Estimates from a network trained on simulations for possibly hypothetical materials:

ML-r2SCAN meta-GGA predicts that Co6ZnPt (space group P-6m2) has a shear modulus G of 75 GPa.